Machine-learning estimates, not calculations

monoclinic HfO2, Fe_Hf-Si_Hf pair | estimated HSE06 (remark: shallow levels aren't counted) | transition level above valence band (0/-1) 1.18 eV